# Estimates from a network trained on simulations for real and hypothetical materials (not calculations)

We ran ML-r²SCAN on Sc2LaOs2 (P-3m1) and found that its mean interband ε2 from 800 to 2500 nm is 31.6.

We ran ML-r²SCAN on Sc2Pd4Mg3 (R3m) and found that its mean interband ε2 from 800 to 2500 nm is 39.7.

When Ag5FeSe5 (C2/m, #12) is calculated with ML-r²SCAN, the mean interband ε2 from 800 to 2500 nm is 20.3.

We ran ML-r²SCAN on Mn2Co3Al (P-3m1, #164) and found that its mean interband ε2 from 800 to 2500 nm is 31.0.

When Cr2Ge9Rh12W (P3, #143) is calculated with ML-r²SCAN, the mean interband ε2 from 800 to 2500 nm is 33.5.

We ran ML-r²SCAN on TiAl2Ni (P4mm, #99) and found that its mean interband ε2 from 800 to 2500 nm is 36.8.

When Sr2Ir2Al (C2/c, #15) is calculated with ML-r²SCAN, the mean interband ε2 from 800 to 2500 nm is 22.2.

When Cr4FeB4Mo9C9 (R3m, #160) is calculated with ML-r²SCAN, the mean interband ε2 from 800 to 2500 nm is 47.4.

We ran ML-r²SCAN on LiTi4P8 (Pm, #6) and found that its mean interband ε2 from 800 to 2500 nm is 18.5.

We ran ML-r²SCAN on Pt8Ge (I4/mmm) and found that its mean interband ε2 from 800 to 2500 nm is 58.2.

When La4CdSe3 (I4/mmm) is calculated with ML-r2SCAN+rVV10, the mean interband ε2 from 800 to 2500 nm is 26.1.

When ScMn20Zn3In16 (P4/mmm, #123) is calculated with ML-r²SCAN, the mean interband ε2 from 800 to 2500 nm is 38.3.

We ran ML-r²SCAN on Mg4Mn3V2Ge (R-3m, #166) and found that its mean interband ε2 from 800 to 2500 nm is 32.4.

When Mg2Au2In (C2/c) is calculated with ML-r²SCAN, the mean interband ε2 from 800 to 2500 nm is 52.9.

When Ca3CoGa3 (C2/m, #12) is calculated with ML-r²SCAN, the mean interband ε2 from 800 to 2500 nm is 31.6.

We ran ML-r²SCAN on TiMn2Ga4Si2Pd6 (P-4, #81) and found that its mean interband ε2 from 800 to 2500 nm is 34.7.

We ran ML-r²SCAN on CaLaPt5B2 (P4/mmm, #123) and found that its mean interband ε2 from 800 to 2500 nm is 33.1.

When Cu3Co3Ga (P-3m1) is calculated with ML-r²SCAN, the mean interband ε2 from 800 to 2500 nm is 34.6.

When La2FePd3Ga4 (P4) is calculated with ML-r²SCAN, the mean interband ε2 from 800 to 2500 nm is 46.6.

We ran ML-r²SCAN on NbNi6Mg (P4/mmm, #123) and found that its mean interband ε2 from 800 to 2500 nm is 47.2.

We ran ML-r²SCAN on LuOsB2 (Pnma) and found that its mean interband ε2 from 800 to 2500 nm is 22.9.

When SrAg2Sb2 (Cmcm) is calculated with ML-r2SCAN+rVV10, the mean interband ε2 from 800 to 2500 nm is 23.4.

When Mg2Si12Ga5 (R-3m, #166) is calculated with ML-r²SCAN, the mean interband ε2 from 800 to 2500 nm is 9.8.

When Zr2Mn3Bi (R-3m, #166) is calculated with ML-r²SCAN, the mean interband ε2 from 800 to 2500 nm is 36.6.